Estimates for ideal, clean interfaces

Cr₅B₃(001) (I4/mcm)/Rh₂O₃(100) (Pbcn) by ML-predicted r²SCAN+rVV10 (remark: this method failed a lab check: work of separation) => work of separation 4.75 J/m²
WP₂(010) (Cmc2₁)/HfRu(110) (Pm3̄m) by ML-predicted r²SCAN+rVV10 => work of separation 2.91 J/m²
MoB(001) (I4₁/amd)/ZrGeO₄(001) (I4₁/a) by ML-predicted r²SCAN+rVV10 (remark: this method failed a lab check: work of separation) => work of separation 1.22 J/m²
Ta₄N₅(001) (I4/m)/Mo(100) (Im3̄m) by ML-predicted r²SCAN+rVV10 => work of separation 4.33 J/m²
CuAu₃(110) (Pm3̄m)/AlInP₂(112) (P4̄m2) [zincblende (110)] by ML-predicted r²SCAN+rVV10 (remark: this method failed a lab check: work of separation) => work of separation 1.9 J/m²
RuO₂(101) (P4₂/mnm)/Cu₂WS₄(001) (I4̄2m) by ML-predicted r²SCAN+rVV10 (remark: this method failed a lab check: work of separation) => work of separation 0.34 J/m²
Nb₂C(100) (Pnma)/SrAu₂O₄(100) (I4₁/a) by ML-predicted r²SCAN+rVV10 (remark: this method failed a lab check: work of separation) => work of separation 5.14 J/m²
Rh(110) (Fm3̄m)/NdMg₂(111) (Fd3̄m) by ML-predicted r²SCAN+rVV10 => work of separation 4.28 J/m²
LaRh₂(100) (Fd3̄m)/Sb₂Te₂Se(0001) (R3̄m) by ML-predicted r²SCAN+rVV10 (remark: this method failed a lab check: work of separation) => work of separation 1.57 J/m²
YGe(010) (Cmcm)/BaSnO₃(100) (Pm3̄m) by ML-predicted r²SCAN+rVV10 (remark: this method failed a lab check: work of separation) => work of separation 3.07 J/m²
Na(110) (Im3̄m)/SrPd₂(100) (Fd3̄m) by ML-predicted r²SCAN+rVV10 => work of separation 1.18 J/m²
InPS₄(100) (I4̄)/ZnF₂(100) (P4₂/mnm) by ML-predicted r²SCAN+rVV10 => work of separation 0.43 J/m²
Fm-3m YP(100) on P4/nmm TaMoN(001) by ML-predicted r²SCAN+rVV10 => work of separation 1.23 J/m²
I4/mmm In(101) on Pm-3m YPt3(111) by ML-predicted r²SCAN+rVV10 => work of separation 2.49 J/m²
ZrGe(010) (Pnma)/BaI₂(100) (Pnma) by ML-predicted r²SCAN+rVV10 (remark: this method failed a lab check: work of separation) => work of separation 0.65 J/m²
R-3 MgTiO3(10-14) on Immm RbO(001) by ML-predicted r²SCAN+rVV10 => work of separation 0.36 J/m²